Estimated by a model fitted to DFT

| crystal | space group | system | functional | result |
|---|---|---|---|---|
| gallium nitride (GaN) | - | As$_{N}$–Re$_{Ga}$ complex | surrogate HSE06 | E$_{b}$ (positive means attraction) for neutral pair from neutral constituents 0.59 eV |
| alpha-quartz silica | - | complex formed by substitutional Na on the Si site and vanadium in an interstitial position | surrogate HSE06 | E$_{b}$ (positive means attraction) for (Na$_{Si}$-vanadium$_{i}$)[0] from Na$_{Si}$[2-] + vanadium$_{i}$[2+] 4.64 eV |
| gallium arsenide (GaAs) | - | B$_{Ga}$–C$_{Ga}$ complex | surrogate HSE06 | E$_{b}$ (positive means attraction) for (B$_{Ga}$-C$_{Ga}$)[+] from B$_{Ga}$[0] + C$_{Ga}$[+] -0.07 eV |
| 4H-silicon carbide | - | Mn$_{i}$–N$_{i}$ complex | ML-predicted HSE06 | E$_{b}$ (positive means attraction) for (Mn$_{i}$-N$_{i}$)[-] from Mn$_{i}$[0] + N$_{i}$[-] 1.37 eV |
| m-hafnium oxide | - | Li$_{i}$–N$_{i}$ complex | ML-predicted HSE06 | E$_{b}$ (positive means attraction) for Fermi level at the host's own trapped hole's level -0.15 eV |
| carbon (C) | Fd-3m | Cr$_{i}$–Fe$_{i}$ complex | ML-estimated HSE06 | E$_{b}$ (positive means attraction) for neutral pair from neutral constituents 2.81 eV |
| zinc oxide (ZnO) | - | Cl$_{O}$–Zn$_{i}$ complex | ML-estimated HSE06 | E$_{b}$ (positive means attraction) for Fermi level at the conduction band minimum -0.62 eV |
| rutile tin dioxide | P4$_{2}$/mnm | Cr$_{i}$–O$_{i}$ complex | estimated HSE06 | E$_{b}$ (positive means attraction) for (Cr$_{i}$-O$_{i}$)[0] from Cr$_{i}$[0] + O$_{i}$[0] 2.26 eV |
| 2H-WSe2 | P63/mmc | Sn on W's site next to Ta on W's site | surrogate HSE06 | E$_{b}$ (positive means attraction) for (Sn$_{W}$-Ta$_{W}$)[-] from Sn$_{W}$[0] + Ta$_{W}$[-] -0.09 eV |
| ordered Hf$_{0.5}$Zr$_{0.5}$O$_{2}$ | Pc | Mn$_{Zr}$–N$_{O}$ complex, long-range-ordered alloy | ML-estimated HSE06 | E$_{b}$ (positive means attraction) for (Mn$_{Zr}$-N$_{O}$)[3-] from Mn$_{Zr}$[2-] + N$_{O}$[-] -0.37 eV |
| MgO | Fm-3m | Al on Mg's site next to interstitial Be | ML-estimated HSE06 | E$_{b}$ (positive means attraction) for Fermi level at the valence band maximum -0.71 eV |
| corundum (alumina) | - | Be$_{Al}$–Y$_{Al}$ complex | ML-estimated HSE06 | E$_{b}$ (positive means attraction) for neutral pair from neutral constituents 0.51 eV |
| baddeleyite (zirconia) | - | Fe$_{Zr}$–W$_{Zr}$ complex | surrogate HSE06 | E$_{b}$ (positive means attraction) for (Fe$_{Zr}$-W$_{Zr}$)[+] from Fe$_{Zr}$[-] + W$_{Zr}$[2+] 0.53 eV |
| cubic indium oxide | - | Be$_{In}$–Ta$_{In}$ complex | ML-predicted HSE06 | E$_{b}$ (positive means attraction) for neutral pair from neutral constituents 2.48 eV |
| zinc-blende CdTe | F-43m | S on Te's site next to a vacancy of Cd | estimated HSE06 | E$_{b}$ (positive means attraction) for neutral pair from neutral constituents 0.21 eV |
| C-type scandium oxide | - | Re$_{Sc}$–Sn$_{Sc}$ complex | ML-HSE06 | E$_{b}$ (positive means attraction) for Fermi level at the conduction band minimum 0 eV |